Estimates for ideal, clean interfaces

Compound & Method & Remark & Interface separation energy [J m⁻²] \\
\hline
TiAl(101)/tetragonal BaTiO₃(110) & surrogate r2SCAN+rVV10 & this method failed a lab check: work of separation & 2.07 \\
TbMg(110)/Bi₂Sn₂O₇(110) & surrogate r2SCAN+rVV10 & this method failed a lab check: work of separation & 3.57 \\
XeF₂(101)/BiOBr(001) & surrogate r2SCAN+rVV10 & - & 0.19 \\
CdTe(111)A/cubic ZrO₂(111) & surrogate r2SCAN+rVV10 & - & 0.39 \\